Machine-learning estimates, not calculations

crystal  theory  remark  work per unit area to separate the interface into two free surfaces [J/m2]
tetragonal SnO2 (110) on tetragonal FeF2 (001)  ML-predicted r2SCAN+rVV10  -  1.78
A15 Nb3Te (111) on monoclinic Hf2Te (100)  ML-predicted r2SCAN+rVV10  -  2.33
cubic TiIr3 (100) on rhombohedral RbLaS2 (10-11)  ML-predicted r2SCAN+rVV10  this method failed a lab check: work of separation  1.5
tetragonal Ni3P (101) on fcc Al (111)  ML-predicted r2SCAN+rVV10  -  3.27